* Co3Ru3Ti2O16 [Cm, No. 8]: ML-HSE06 predicted VBM–CBM gap 1.32 eV
* Cd4SiTe3Se3 [P213]: ML-HSE06 predicted VBM–CBM gap 1.84 eV
* KTlTa2O6 [Fm-3m, No. 225]: ML-HSE06 predicted VBM–CBM gap 2.53 eV
* C20H18S2O6 [P-1, No. 2]: ML-HSE06 predicted VBM–CBM gap 3.40 eV